Task: estimate the ML-r²SCAN+rVV10 with HSE06 band edges result for S vacancy in PrY3S6 (P213) (in the growth that favours it most) (remark: further charges may be stable).
Answer: E_form (E_F at midgap) 0.33 eV

Task: estimate the ML model of the study of a defect (r²SCAN, against HSE06's band edges) result for antimony at the silicon position in SiC (P63mc, no. 186) (remark: further charges may be stable).
Answer: defect formation energy E_f (E_F at midgap, most favorable chemical potentials) 2.87 eV

Task: estimate the ML-r²SCAN with HSE06 band edges result for gold at the antimony position in Cs3YBiSb (Pccm, no. 49) (at the allowed chemical potentials that minimize its formation energy) (remark: further charges may be stable).
Answer: E_form (E_F at midgap) 0.87 eV

Task: estimate the ML-r²SCAN+rVV10 with HSE06 band edges result for oxygen at the arsenic position in AlAs (P63mc, no. 186) (at the allowed chemical potentials that minimize its formation energy) (remark: further charges may be stable).
Answer: E_form (E_F at midgap) 2.95 eV

Q: What does ML-r²SCAN with HSE06 band edges give for a magnesium interstitial in MgSe (R3m, no. 160) (at the allowed chemical potentials that minimize its formation energy) (remark: further charges may be stable)?
A: The E_form (E_F at midgap) is 0.29 eV.

Task: estimate the ML model of the study of a defect (r²SCAN, against HSE06's band edges) result for interstitial hydrogen in ZnAu2SiTe4 (I-4, no. 82) (remark: further charges may be stable).
Answer: defect formation energy E_f (E_F at midgap, most favorable chemical potentials) 1.51 eV

Q: What does ML-r²SCAN+rVV10 with HSE06 band edges give for Au on Tl's site in TlAu31S16 (R-3m) (in the growth that favours it most) (remark: further charges may be stable)?
A: The E_form (E_F at midgap) is 0.62 eV.

Task: estimate the ML model of the study of a defect (r²SCAN+rVV10, against HSE06's band edges) result for phosphorus at the sulfur position in AgSbSeS (Pnma, no. 62) (remark: further charges may be stable).
Answer: defect formation energy E_f (E_F at midgap, most favorable chemical potentials) 1.01 eV

Q: What does ML-r²SCAN+rVV10 with HSE06 band edges give for zinc at the gallium position in Ag2GaAlTe4 (I-4, no. 82) (at the allowed chemical potentials that minimize its formation energy) (remark: further charges may be stable)?
A: The E_form (E_F at midgap) is -0.10 eV.

Q: What does ML-r²SCAN with HSE06 band edges give for Zn on Sn's site in Ag2ZnSnS4 (Pmn21) (in the growth that favours it most) (remark: further charges may be stable)?
A: The E_form (E_F at midgap) is 1.42 eV.

Q: What does ML-r²SCAN with HSE06 band edges give for beryllium at the aluminum position in Al2AsP (P-4m2, no. 115) (at the allowed chemical potentials that minimize its formation energy) (remark: further charges may be stable)?
A: The E_form (E_F at midgap) is 0.47 eV.

Task: estimate the ML-r²SCAN+rVV10 with HSE06 band edges result for Se on In's site in In4As2Se3 (P21) (in the growth that favours it most) (remark: further charges may be stable).
Answer: E_form (E_F at midgap) 2.28 eV

Task: estimate the ML-r²SCAN with HSE06 band edges result for Ni vacancy in NiHfN2 (R-3m) (in the growth that favours it most) (remark: further charges may be stable).
Answer: E_form (E_F at midgap) 1.90 eV

Q: What does ML-r²SCAN+rVV10 with HSE06 band edges give for a gallium vacancy defect in Sr3Ga2As4 (C2/c, no. 15) (at the allowed chemical potentials that minimize its formation energy) (remark: further charges may be stable)?
A: The E_form (E_F at midgap) is 1.21 eV.

Task: estimate the ML model of the study of a defect (r²SCAN, against HSE06's band edges) result for interstitial Li in CdS (F-43m) (remark: further charges may be stable).
Answer: defect formation energy E_f (E_F at midgap, most favorable chemical potentials) -0.40 eV

Q: What does an ML model of the study of a defect (r²SCAN, against HSE06's band edges) give for interstitial aluminum in Cu2MgSiS4 (Pmn21, no. 31) (remark: further charges may be stable)?
A: The defect formation energy E_f (E_F at midgap, most favorable chemical potentials) is 5.01 eV.